Calculated results with some random noise added

With approximate HSE, we obtain for La on Zr's site next to N on O's site in HfZrO4 [Pc] (an ordered alloy) a (+1/0) thermodynamic transition level above the valence band edge of 2.29 eV.

With approximate HSE, we obtain for an aluminum–hydrogen defect pair (Al_{Ti}–H_{i}) in antiferrodistortive strontium titanate (remark: sensitive to the host's soft mode; the perfect host can distort, which the reference lacks) an association energy for EF = Ev + Eg/2 (positive = bound) of 0.17 eV.

With approximate HSE, we obtain for a germanium–magnesium defect pair (Ge_{Si}–Mg_{Si}) in β-silicon nitride [P63/m, No. 176] an association energy for neutral pair from neutral constituents (positive = bound) of -0.32 eV.

Calculations on a boron–hydrogen defect pair (B_{Ge}–H_{i}) in diamond-cubic germanium with approximate HSE yield an association energy for neutral pair from neutral constituents (positive = bound) of 1.67 eV.